Surrogate-model predictions

ML-r²SCAN+rVV10 run on Fm-3m TaN(100) on R-3 Mo3Te4(10-11) finished: ideal work of separation (W_sep) = 1.5 J/m^2
ML-r²SCAN+rVV10 run on TiIr₃(111) (Pm3̄m) grown on Ti(101̄1) (P6₃/mmc) finished: ideal work of separation (W_sep) = 5.5 J/m^2
ML-r²SCAN+rVV10 run on MoGe₂(001) (Pnma) grown on Mo₃B₂(110) (P4/mbm) finished: ideal work of separation (W_sep) = 4.5 J/m^2
ML-r²SCAN+rVV10 run on ZnO(0001)B (P6₃mc) grown on SrZnO₂(001) (Pnma) finished: ideal work of separation (W_sep) = 1.8 J/m^2
ML-r²SCAN+rVV10 run on SrPd₅(0001) (P6/mmm) grown on SmSF(001) (P4/nmm) (remark: this method failed a lab check: work of separation) finished: ideal work of separation (W_sep) = 1.7 J/m^2
ML-r²SCAN+rVV10 run on MoB(112) covered by Sn(100) (remark: this method has passed no lab check, and failed one on pairs that react) finished: separation work = 1.9 J/m^2
ML-r²SCAN+rVV10 run on TiSi(001) covered by CuAu(101) (remark: this method has passed no lab check, and failed one on pairs that react) finished: separation work = 2.8 J/m^2
ML-r²SCAN+rVV10 run on Fm-3m Pd(100) on Cmcm CaSO4(010) (remark: this method failed a lab check: work of separation) finished: ideal work of separation (W_sep) = 0.5 J/m^2
ML-r²SCAN+rVV10 run on YAg(110) (Pm3̄m) grown on MgSiN₂(010) (Pna2₁) (remark: this method failed a lab check: work of separation) finished: ideal work of separation (W_sep) = 1.8 J/m^2
ML-r²SCAN+rVV10 run on Pt₂B(0001) (P6₃/mmc) grown on Ti₅Si₃(0001) (P6₃/mcm) finished: ideal work of separation (W_sep) = 3.8 J/m^2
ML-r²SCAN+rVV10 run on NiS(022̄1) (R3m) grown on Ga₂AsP(100) (P4̄m2) [zincblende (110)] (remark: this method failed a lab check: work of separation) finished: ideal work of separation (W_sep) = 1.2 J/m^2
ML-r²SCAN+rVV10 run on Re(0001) on Mo-ended MoB2(0001) (rhombohedral MoB2 structure) (remark: this method has passed no lab check, and failed one on pairs that react) finished: separation work = 5.2 J/m^2